Approximate values: calculated results with some random noise added.

Approximate r2SCAN puts the lowest obtained energy ΔE_min at 3.64 Å defect spacing and charge -1, measured from the closest-pair configuration for the In_{Ga}-N_{O} complex in β-Ga2O3 at about 0.0 eV.
For a Hg0.625Zn0.375Te/cadmium telluride heterostructure on CdTe(001), we find the approximate HSE06 + spin-orbit coupling valence band discontinuity ΔE_v (positive if higher in Hg0.625Zn0.375Te) to be about 0.41 eV.
Estimated E_b ((Ta_{Mo}–V_{Mo})^× from Ta_{Mo}′ + V_{Mo}^× + h⁺, positive if bound) for Ta on Mo's site next to a vacancy of Mo in 2H-MoS2 (P63/mmc) (approximate HSE06): 0.3 eV.
Within the approximate HSE06 approximation, the segregation energy relative to bulk silicon for O as an interstitial at the interface of GaP on Si(001) (1.69×10¹⁴ per cm²) takes the value -0.1 eV.
Within the approximate r2SCAN approximation, the dopant–vacancy binding energy (positive for a bound pair) for vacancy-mediated zinc diffusion on the nickel sublattice in Ni takes the value about 0.12 eV.
Evaluating the valence band discontinuity ΔE_v (positive if higher in InAs) for InAs/Al0.5625Ga0.4375Sb on GaSb(001) with approximate HSE06 + spin-orbit coupling gives -0.21 eV.
The valence band discontinuity ΔE_v (positive if higher in NaI) for a rock-salt sodium iodide (110)/orthorhombic gadolinium aluminate (100) heterostructure (remark: 4f levels left out), according to approximate r²SCAN+rVV10 with HSE06 band edges, is 1.17 eV.
Property: valence band discontinuity ΔE_v (positive if higher in InP); system: an indium phosphide/AlP0.4375Sb0.5625 heterostructure on InP(001); approximate HSE06 + spin-orbit coupling value: -0.3 eV.
Method: approximate r2SCAN; property: (2-/3-) level relative to the valence band maximum; structure: the C_{Ge}-V_{Ge} complex in Ge; value: 0.52 eV.
Approximate r²SCAN+rVV10 with HSE06 band edges puts the valence band discontinuity ΔE_v (positive if higher in Cu2ZnGeS4) for I-42m Cu2ZnGeS4(110) on F-43m YNiSb(110) at -0.95 eV.
The approximate r²SCAN+rVV10 result for the unrelaxed work of separation W_sep of monolayer arsenene on ZrC(100) is about 0.16 J/m².
Entry for the V_{N}-H_{i} complex in sinoite (Si2N2O) (remark: v_N–H_i(0) can rearrange into a lower defect; v_N–H_i can rearrange into a lower defect): approximate HSE06 metastable (1+/0) level's depth below the conduction band minimum = about 5.12 eV.
We consider a rhombohedral calcium hexafluoroplatinate (01-12)/cubic xenon(111) heterostructure, for which the approximate r²SCAN+rVV10 with HSE06 band edges valence band discontinuity ΔE_v (positive if higher in CaPtF6) is -0.91 eV.
Checked the approximate r²SCAN+rVV10 work of separation W_sep for F-43m BP(100) on I4/mcm SrS2(001) and got about 3.74 J/m².
Entry for Zn_Al or Zn_Ga at the Al0.25Ga0.75As/GaAs(001) interface (1.56×10¹⁴ per cm²): approximate HSE06 substitutional impurity energy on the aluminum site in the bulk region of Al0.25Ga0.75As, referenced to the principal interface site = 0.03 eV.
The value we adopt for the approximate r2SCAN metastable (2-/3-) level relative to the valence band maximum of the C_{O}-Hf_{Al} complex in α-Al2O3 (R-3c) (remark: C_O–Hf_Al(-3) has rearranged away from the named sites; the host may rearrange around C_O–Hf_Al(-3)) is about 7.43 eV.
In the case of the C_{Al}-Ca_{Al} complex in alpha-Al2O3, the E_b (Fermi level at the valence band maximum, positive if bound) from approximate HSE06 is about 0.02 eV.
Approximate HSE06 puts the (1+/0) level's depth below the conduction band minimum for the O_{C}-S_{C} complex in 4H-SiC (P6_3mc) at about 0.5 eV.
